Values estimated by a neural network (not first-principles results):

When BL HgBi2S4 is calculated with ML-r2SCAN+rVV10 (remark: this method failed a lab check), the work of separation is 0.501 J/m².
When Ti10SiSn2C6(10-10) surface in P63mc, hexagonal is calculated with ML-BEEF-vdW, on RPBE's structures, the adsorption energy of O by BEEF-vdW is -1.95 eV.
When Na2HoTa7N12 in C2 is calculated with ML-r2SCAN, the mean linear thermal expansion at 300 K is 7.3 ppm/K.
When TiCu on top of 6H-SiC(000-1) is calculated with ML-r2SCAN with HSE06 band edges (remark: this method failed a lab check), the electron barrier is 0.80 eV.
We ran ML-r2SCAN+rVV10 on ZrSn2Ge in P63/mcm and found that its predicted band gap is 0.00 eV.
When Ho4TiS3 in I4/mmm, tetragonal is calculated with ML-r2SCAN, the bulk modulus is 89 GPa.
We ran ML-PBEsol on Sn3Sb3Te4Se2(0 0 1) surface in P-1, triclinic and found that its work function is 4.53 eV.
When Fe2WReO6 in R-3, rhombohedral is calculated with ML-r2SCAN+U, the shear modulus is 78 GPa.
We ran ML-r2SCAN with HSE06 band edges on CoSn2 on top of 3C-SiC(100) (remark: this method failed a lab check) and found that its electron barrier is 0.58 eV.
When AgH15C8N6O5 in P1, triclinic is calculated with ML-r2SCAN+rVV10, the predicted band gap is 3.22 eV.
When Sr2AgAu2(2 0 -1) surface in C2/m, monoclinic is calculated with ML-r2SCAN, the work function is 2.57 eV.
When TlSb(SO4)2 in P-3 (at 300 K) is calculated with ML-r2SCAN, the isotopically pure lattice thermal conductivity is 0.64 W/(m K).